ML-HSE06 predicts that a N(Te) center in orthorhombic AlAgTeSe (I2₁2₁2₁) (remark: further charges may be stable) has a transition level above valence band (0/-1) of 0.06 eV. ML-r2SCAN+rVV10 gives cubic YMg(111) on a cubic BeSe(100) substrate (remark: this method failed a lab check) a work of separation of 1.85 J/m². ML-HSE06 + spin-orbit coupling predicts that the GaSb₀.₃₇₅As₀.₆₂₅–In₀.₆₈₇₅Ga₀.₃₁₂₅As₀.₈₇₅P₀.₁₂₅ heterointerface, (110) orientation, at the in-plane lattice constant of GaAs (remark: this method failed a lab check) has an electron barrier from the first layer into the second of -0.45 eV. ML-r2SCAN predicts that Co/Y site exchange in monoclinic Co₂Y₅ (C2/c) (charge: 0) has an energy to exchange two nearby atoms of 3.38 eV. ML-r2SCAN+rVV10 predicts that amorphous Hf98Ti2 at 2.344 g/cm³ (remark: a learned potential made the glass) has a Young's modulus of 87 GPa. ML-r2SCAN+rVV10 gives monoclinic MoV₂Ta₃YS₁₂(010) surface (P2₁/m) an ionization potential of 4.55 eV. ML-r2SCAN+rVV10 predicts that monolayer BiOI on PdBi2 has a unrelaxed work of separation of 0.29 J/m². ML-r2SCAN gives Rb2TiTe2Se (Cmc21) an electronic permittivity by r2SCAN of 5.56. ML-r2SCAN+rVV10 predicts that C₇H₃ glass (ρ = 2.467 g/cm³) (remark: a learned potential made the glass) has a Young's modulus of 376 GPa. ML-GW (G0W0 from r2SCAN) predicts that rhombohedral SnMgSe₂ (R3̄m) has a predicted band gap of 0.81 eV. ML-r2SCAN+rVV10 with HSE06 band edges predicts that Ti(0001) deposited on ilmenite-structured MgTiO₃(0001) has an electron barrier of 0.49 eV. ML-r2SCAN predicts that monoclinic In₂Y₄La₃ (C2/m) has a predicted band gap of 0.00 eV.